Machine-learning estimates, not calculations

ML-estimated r2SCAN+rVV10 run on TaO2(100) on a cubic GeTe(100) substrate (remark: this method failed a lab check: work of separation) finished: work of separation = 0.3 J/m²
ML-estimated r2SCAN+rVV10 run on CuInSe2(103) on a RbDyO2(0001) substrate finished: work of separation = 0.4 J/m²
ML-estimated r2SCAN+rVV10 run on F-43m ZnTe(100) on Pnma BaH2(001) finished: work of separation = 0.8 J/m²
ML-estimated r2SCAN+rVV10 run on Ta(110) on a Rb2CaH4(001) substrate (remark: this method failed a lab check: work of separation) finished: work of separation = 0.6 J/m²